We used a machine-learned model to estimate what the named method would give for every value below; these are not calculations or measurements. Some random noise has been added.

At the estimated r2SCAN level, the dopant segregation energy (best interface site relative to the semiconductor interior, negative if the interface is preferred) for substitutional S on the Si site at the TaB (relaxed from COD 2310099)/Si(110) interface (remark: an idealized interface) is -1.99 eV.
With exchange and correlation described by estimated r2SCAN, the bulk-to-interface transfer energy (dopant energy at the best interface site minus that in the semiconductor) for the Cu interstitial at the buried interface of V-covered Si(110) (remark: an idealized interface) is -1.57 eV.
The entry for interstitial F at the amorphous Zr0.8Sc0.2O1.9/Ge(001) interface (remark: an idealized interface; a learned potential made the glass) records the estimated r2SCAN interface segregation energy (referenced to the dopant inside the semiconductor, negative if the best interface site attracts it) as -1.4 eV.
[estimated r2SCAN] The segregation energy (dopant energy at the best interface site minus that inside the semiconductor) for the Hf_i defect at the interface of Ca5Ge3 (relaxed from COD 1525750) on Ge(001) (remark: an idealized interface) is -1.6 eV.
The predicted segregation energy per atom (most stable interface position minus a position inside the semiconductor) for interstitial N sitting between the Ni3Ge (Cu3Au type) film and the Ge(001) surface (remark: an idealized interface), using estimated r2SCAN, is about -1.6 eV.
If you need the dopant segregation energy (best interface site relative to the semiconductor interior, negative if the interface is preferred) for an interface between Lu (hcp) and Si(110) containing the B-on-Si substitution (remark: an idealized interface), estimated r2SCAN gives about -1.0 eV.
